Surrogate-model predictions

According to surrogate HSE06, substitutional As on the In site next to La substituting for Ga in InGaZnO4 (P2/m) (an ordered alloy) has a binding energy with pair and constituents neutral of 0.39 eV.
According to ML-estimated r2SCAN, Cu atom at an interstitial site in the +1 charge state in WSe2 (bulk 2H) has a migration barrier of 0.63 eV.
According to ML-HSE06, In at a Ti site paired with a H atom at an interstitial site in rutile TiO2 (P42/mnm) (remark: shallow levels aren't counted) has a transition level above valence band (0/-1) of 3.18 eV.
According to estimated r2SCAN, mobile interstitial Ge, q = -2 in Al2O3 (θ-phase) has an activation energy for migration of 0.66 eV.